{"formula": "Pd12 Ta1 Y3", "sg": "P4/mmm, No. 123", "xc": "ML-r²SCAN", "figure of merit ρ0λ [×10⁻¹⁶ Ω m²]": 30.7}
{"formula": "Mo2 Ni1 Pt3", "sg": "Pmmm, No. 47", "xc": "ML-r²SCAN", "figure of merit ρ0λ [×10⁻¹⁶ Ω m²]": 9.6}
{"formula": "As4 Hf1 Ni3 Pd1 Zr2", "sg": "Pm, No. 6", "xc": "ML-r²SCAN", "figure of merit ρ0λ [×10⁻¹⁶ Ω m²]": 122}
{"formula": "Al5 Mg12 Sr2", "sg": "P4_2/mmc, No. 131", "xc": "ML-r²SCAN", "figure of merit ρ0λ [×10⁻¹⁶ Ω m²]": 23.2}
{"formula": "Au1 Ca1 Cu4 Si2", "sg": "P-6m2, No. 187", "xc": "ML-r²SCAN", "figure of merit ρ0λ [×10⁻¹⁶ Ω m²]": 13.5}
{"formula": "ordered FeSn0.5Ge0.5", "sg": "P4/mmm, No. 123", "xc": "ML-r²SCAN", "figure of merit ρ0λ [×10⁻¹⁶ Ω m²]": 18.1}
{"formula": "Sc4RhAl", "sg": "F-43m", "xc": "ML-r²SCAN", "figure of merit ρ0λ [×10⁻¹⁶ Ω m²]": 54.0}
{"formula": "Rh1 Y1 Zr1", "sg": "Pnma, No. 62", "xc": "ML-r²SCAN", "figure of merit ρ0λ [×10⁻¹⁶ Ω m²]": 21.0}
{"formula": "ditantalum silicide", "sg": "Pnma, No. 62", "xc": "ML-r²SCAN", "figure of merit ρ0λ [×10⁻¹⁶ Ω m²]": 21.7}
{"formula": "Al1 N1 Zn1 Zr2", "sg": "P4/mmm, No. 123", "xc": "ML-r²SCAN", "figure of merit ρ0λ [×10⁻¹⁶ Ω m²]": 21.1}
{"formula": "Ag8 Au6 Sc1", "sg": "R-3, No. 148", "xc": "ML-r²SCAN", "figure of merit ρ0λ [×10⁻¹⁶ Ω m²]": 16.7}
{"formula": "B1 Pd1 Zr4", "sg": "P4/mcc, No. 124", "xc": "ML-r²SCAN", "figure of merit ρ0λ [×10⁻¹⁶ Ω m²]": 18.3}